Machine-learning estimates, not calculations

| Compound | Functional | W<sub>sep</sub> [J/m2] |
|---|---|---|
| I41/amd Mg2NF(001) on F-43m SiC(110) | surrogate r2SCAN+rVV10 | 2.25 |
| Pnma SnS(100) on I4/mmm Pr2O2Te(101) | surrogate r2SCAN+rVV10 | 0.58 |